Rough figures, taken from calculations and perturbed at random

monoclinic HfO2 [P21/c], first-neighbour pair formed by the Zr_Hf substitutional defect and one F atom in place of a host O atom by approximate HSE06 => transition level for 0/-1 relative to the VBM 5.78 eV